Approximate values from a learned model for materials that may not exist

* amorphous Ga0.8Al0.2O1.09N0.27 on GaN: ML-r2SCAN with hybrid band edges (remark: a learned potential made the glass; this method failed a lab check) conduction-edge offset (Ga0.8Al0.2O1.09N0.27 minus GaN) 0.50 eV